Mg12Ga2NiPt4 in P3 by ML-DFT (r2SCAN) → plasma frequency ωp 4.3 eV
tetragonal CuSc5Rh4 in P4/mmm by ML-DFT (r2SCAN) → plasma frequency ωp 4.0 eV